Calculated results with some random noise added

Within approximate HSE06, the first-neighbour pair formed by the B-on-Ga substitution and the Li-on-Ga substitution in wurtzite GaN in P63mc (remark: the host may rearrange around B_Ga–Li_Ga(+1)) is found to have a defect-pair binding energy for B_Ga(0) + Li_Ga(+1) → B_Ga–Li_Ga(+1) of 1.07 eV.
Within approximate HSE06, a single B atom replacing Si immediately neighbouring one F atom in an interstitial position in 4H-SiC (remark: B_Si–F_i can rearrange into a lower defect) is found to have a transition level below conduction band (0/-2) of 0.82 eV.
Within approximate HSE06, Al on Si's site next to C on O's site in quartz (SiO2) in P3221 (remark: Al_Si–C_O(+3) may not be converged) is found to have a location of ε(+3/+1) above the valence band edge of 2.3 eV.
The Al_Hf-Ta_Hf pair in monoclinic HfO2 was studied in approximate HSE06, where its pair binding energy at total charge -1 equals 0.33 eV.
Within approximate HSE06, a complex of La replacing an Al atom and a H_i interstitial in α-Al2O3 (remark: the host may rearrange around La_Al–H_i(+3)) is found to have a binding energy for E_F pinned at the valence band's top of -0.2 eV.
C at an O site paired with a F atom at an interstitial site in monoclinic ZrO2 was studied in approximate HSE06 (remark: C_O–F_i(0) can rearrange into a lower defect; the host may rearrange around C_O–F_i(0); C_O–F_i can rearrange into a lower defect; F_i can rearrange into a lower defect), where its binding energy (positive if they attract) (C_O(+1) + F_i(-1) → C_O–F_i(0)) equals 1.75 eV.
Within approximate HSE06, the nearest-neighbour pair of the Zr_Al substitutional defect and the Zr_Al substitutional defect in w-AlN is found to have a complex binding energy for total charge -2 of 1.2 eV.
A complex of a single Be atom replacing Ga and interstitial Li at nearest-neighbour separation in zinc-blende GaAs was studied in approximate HSE06, where its complex binding energy, Be_Ga(-1) + Li_i(+1) → Be_Ga–Li_i(0) equals 0.43 eV.